Surrogate-model predictions

Calculations on bcc Ra(110) on top of cementite-type Cr₃C(010) with surrogate r²SCAN+rVV10 yield an ideal work of separation (W_sep) of 1.73 J/m2.